Estimates, from a fitted model

# ML-estimated elastic stiffness constant C12 [GPa]; ML-estimated Debye temperature Θ_D [K]; ML-estimated thermal conductivity k [W m⁻¹ K⁻¹]; ML-estimated bulk modulus [GPa]; ML-estimated rigidity [GPa]
Gd5Mn3 = 24, 193, 2.38, 44.5, 23.3
Fe0.41Co0.59 = 150, 463, 123, 180, 82
Ni3Bi = 120, 250, 17.2, 142, 46.7
Pm-3m PbNi0.24Ta0.76O3 = 90, 325, 1.59, 124, 65
V3Sb3.56Ge3.44 = 58, 338, 5.4, 101, 64
R3m TiOS = 90, 432, 4.12, 100, 43.6
P-3m1 Lu2TeO2 = 63, 270, 3.99, 96, 47.2
Fe0.09Mn0.91 = 69, 429, 7.6, 117, 72
Al0.8Co6.32Zn0.0088W0.8712 = 170, 453, 20.5, 208, 100
SiMo5C2 = 200, 503, 17.8, 285, 130
MgCu = 58, 341, 195, 69, 31.8
Ca0.6NdHo1.4 = 23, 161, 12.4, 30.3, 16.4
NaH0.3F0.7 = 23, 464, 5.7, 38.3, 25.1
CaSeTeO6 = 37, 314, 2.03, 52, 26.1
Sc2TeO2 = 72, 376, 4.98, 92, 47.2
BiOs2Pd = 160, 231, 18.5, 195, 69